According to ML-r2SCAN meta-GGA, Th2Sc6AlSiRh5 (P4mm) has a bulk elastic modulus of 106 GPa.
According to ML-r2SCAN with HSE06 band edges, Co on Zn's site in Ag2CdZn3Ga2Te8 (P1) (remark: further charges may be stable) has an E(1+/0) - E_VBM of 0.01 eV.
At the ML-r2SCAN meta-GGA level, crystalline Zr3Sc on amorphous Al2O3 (remark: a learned potential made the glass) shows an unrelaxed W_sep of 4.22 J/m^2.
At the ML model of the study of adsorption in HSE06 (starting from r2SCAN's structures) level, the (010) surface of BaPtO3 (Amm2) shows an energy of adsorption of OH from the Heyd–Scuseria–Ernzerhof (HSE06) functional of 0.96 eV.